Y4P3Te (space group I4/mmm)
functional: ML-DFT-r2SCAN
room-temperature resistivity: 19.2 μΩ·cm

BaSrCu4 (space group P6/mmm)
functional: ML-DFT-r2SCAN
room-temperature resistivity: 13.0 μΩ·cm

ZrFe4Zn (space group P4)
functional: ML-DFT-PBEsol
room-temperature resistivity: 41.9 μΩ·cm

LaTiBi2 (space group P4/nmm)
functional: ML-PBEsol with spin–orbit coupling
room-temperature resistivity: 65 μΩ·cm

Nd2Hg3Ga (space group P3m1)
functional: ML-DFT-r2SCAN
room-temperature resistivity: 114 μΩ·cm

Y3Ti2CoP3 (space group Pnma)
functional: ML-DFT-PBEsol
room-temperature resistivity: 123 μΩ·cm

GeMoB2 (space group Amm2)
functional: ML-DFT-r2SCAN
room-temperature resistivity: 21.0 μΩ·cm

Rb7AgTe (space group Imma)
functional: ML-DFT-r2SCAN
room-temperature resistivity: 23.5 μΩ·cm

Mg2Ti7AgSn14 (space group Pmc21)
functional: ML-DFT-r2SCAN
room-temperature resistivity: 87 μΩ·cm

CoIrZnAl (space group F-43m)
functional: ML-PBEsol with spin–orbit coupling
room-temperature resistivity: 7.0 μΩ·cm

VZr2B6 (space group R-3m)
functional: ML-DFT-r2SCAN
room-temperature resistivity: 9.3 μΩ·cm

Cu3RuRhS6 (space group Pnma)
functional: ML-DFT-PBEsol
room-temperature resistivity: 126 μΩ·cm

LiAg2Se2 (space group P-4m2)
functional: ML-DFT-r2SCAN
room-temperature resistivity: 60 μΩ·cm

Pd2Ag3 (space group Immm)
functional: ML-DFT-r2SCAN
room-temperature resistivity: 2.66 μΩ·cm

BaMoRe2N6 (space group Amm2)
functional: ML-DFT-r2SCAN
room-temperature resistivity: 141 μΩ·cm

PtCu3Be16Al4 (space group P4mm)
functional: ML-DFT-r2SCAN
room-temperature resistivity: 11.3 μΩ·cm

Ba8AsN4 (space group C2/m)
functional: ML-DFT-PBEsol
room-temperature resistivity: 141 μΩ·cm

TaZn2 (space group I4/mmm)
functional: ML-PBEsol with spin–orbit coupling
room-temperature resistivity: 13.9 μΩ·cm

Ir2Ga3 (space group P6_3/mmc)
functional: ML-DFT-r2SCAN
room-temperature resistivity: 22.4 μΩ·cm

HfNiTe3Pd (space group P-4m2)
functional: ML-DFT-r2SCAN
room-temperature resistivity: 79 μΩ·cm

Ba2MgPt4Ga3 (space group P-4m2)
functional: ML-PBEsol with spin–orbit coupling
room-temperature resistivity: 41.6 μΩ·cm

MgGa3Ge (space group P-3m1)
functional: ML-DFT-r2SCAN
room-temperature resistivity: 26.2 μΩ·cm

YNiSn (space group Pnma)
functional: ML-DFT-r2SCAN
room-temperature resistivity: 35.1 μΩ·cm

Th2Tl3 (space group P4/m)
functional: ML-DFT-r2SCAN
room-temperature resistivity: 52 μΩ·cm